Surrogate-model predictions

At the estimated r²SCAN+rVV10 level, 1T-PtTe2(0001) on hexagonal V2AlC(0001) shows a work of separation of 2.37 J/m².
According to estimated r²SCAN+rVV10, tetragonal SrGa4(103) on monoclinic CuAl(11-2) has a work of separation of 1.9 J/m².